Estimates for ideal, clean interfaces

- cubic PtSn2 (111)/cubic ScAl3 (110) interface: ML-predicted r2SCAN+rVV10 interfacial work of separation 1.98 J/m^2
- fcc Cu (111)/cubic GaAs (110) interface: ML-predicted r2SCAN+rVV10 (remark: this method failed a lab check: work of separation) interfacial work of separation 1.65 J/m^2
- β-W (110)/C15 YNi2 (110) interface: ML-predicted r2SCAN+rVV10 interfacial work of separation 4.95 J/m^2
- hexagonal CuScO2 (10-10)/cubic BP (110) interface: ML-predicted r2SCAN+rVV10 interfacial work of separation 1.14 J/m^2
- orthorhombic NbB (001)/cubic NiMnSb (100) interface: ML-predicted r2SCAN+rVV10 interfacial work of separation 4.04 J/m^2
- cubic InAs (110)/monoclinic BiS2 (10-1) interface: ML-predicted r2SCAN+rVV10 interfacial work of separation 0.59 J/m^2
- Fm-3m Fe3Si(111) on Pm-3m PaIr3(100): ML-predicted r2SCAN+rVV10 interfacial work of separation 5.11 J/m^2
- fluorite-type NiSi2 (111)/cubic ZnS (110) interface: ML-predicted r2SCAN+rVV10 (remark: this method failed a lab check: work of separation) interfacial work of separation 0.74 J/m^2
- P6/mmm SrAg5(0001) on Pm-3m YB6(111): ML-predicted r2SCAN+rVV10 interfacial work of separation 1.56 J/m^2
- bcc Ta (110)/monoclinic HfTe3 (001) interface: ML-predicted r2SCAN+rVV10 interfacial work of separation 2.11 J/m^2
- P4/mbm Hf3Ge2(100) on P42/mnm ZnF2(101): ML-predicted r2SCAN+rVV10 (remark: this method failed a lab check: work of separation) interfacial work of separation 2.27 J/m^2
- CuPd(110) on LiCl(001) (rock salt structure): ML-predicted r2SCAN+rVV10 (remark: this method failed a lab check: a work of adhesion's change between two substrates) interfacial work of separation 0.55 J/m^2
- hexagonal ScB2 (10-11)/zinc-blende AlSb (111)A interface: ML-predicted r2SCAN+rVV10 (remark: this method failed a lab check: work of separation) interfacial work of separation 1.7 J/m^2
- orthorhombic PbZrO3 (100)/tetragonal SnF4 (001) interface: ML-predicted r2SCAN+rVV10 interfacial work of separation 0.56 J/m^2
- tetragonal Ta2B (001)/cubic MgAl2O4 (100) interface: ML-predicted r2SCAN+rVV10 (remark: this method failed a lab check: work of separation) interfacial work of separation 2.92 J/m^2
- cubic Pd3Sn (110)/tetragonal W2B (001) interface: ML-predicted r2SCAN+rVV10 interfacial work of separation 4.31 J/m^2
- orthorhombic PtGe (101)/orthorhombic Pd3B (001) interface: ML-predicted r2SCAN+rVV10 interfacial work of separation 2.64 J/m^2
- monoclinic NbTe2 (10-1)/fcc Cu (100) interface: ML-predicted r2SCAN+rVV10 interfacial work of separation 1.2 J/m^2
- cubic BaZrO3 (100)/hexagonal SrAgP (10-10) interface: ML-predicted r2SCAN+rVV10 interfacial work of separation 0.88 J/m^2
- fcc Co (110)/rhombohedral Ge4As2Te7 (0001) interface: ML-predicted r2SCAN+rVV10 (remark: this method failed a lab check: work of separation) interfacial work of separation 1.76 J/m^2
- trigonal Ge2Sb2Te5 (0001)/cubic InP (111)B interface: ML-predicted r2SCAN+rVV10 interfacial work of separation 0.41 J/m^2
- fcc Co (100)/tetragonal Ta5Si3 (211) interface: ML-predicted r2SCAN+rVV10 interfacial work of separation 4.67 J/m^2
- rhombohedral MoB2 (10-14)/rhombohedral Y2C (10-14) interface: ML-predicted r2SCAN+rVV10 interfacial work of separation 2.57 J/m^2
- Pm-3m Cu3Au(111) on P-6m2 ZrTe(10-10): ML-predicted r2SCAN+rVV10 interfacial work of separation 1.06 J/m^2
- cubic LaZn (110)/hexagonal Sm (0001) interface: ML-predicted r2SCAN+rVV10 interfacial work of separation 1.93 J/m^2
- cubic Mo3Si (110)/tetragonal SnO2 (110) interface: ML-predicted r2SCAN+rVV10 (remark: this method failed a lab check: work of separation) interfacial work of separation 2.71 J/m^2
- cubic TiC (100)/B2 TiRe (100) interface: ML-predicted r2SCAN+rVV10 interfacial work of separation 6.48 J/m^2
- cubic GaN (110)/monoclinic Cu2SiSe3 (010) interface: ML-predicted r2SCAN+rVV10 interfacial work of separation 1.17 J/m^2
- cubic LaMg2 (111)/trigonal Ti2O (01-11) interface: ML-predicted r2SCAN+rVV10 interfacial work of separation 2.16 J/m^2
- hexagonal Tm (0001)/tetragonal MnIr (112) interface: ML-predicted r2SCAN+rVV10 interfacial work of separation 3.92 J/m^2
- P42/mnm IrO2(100) on P4/mmm MnPd(101): ML-predicted r2SCAN+rVV10 interfacial work of separation 3.23 J/m^2
- tetragonal AlInAs2 (001) [zincblende (100)]/cubic ZnSe (110) interface: ML-predicted r2SCAN+rVV10 interfacial work of separation 0.48 J/m^2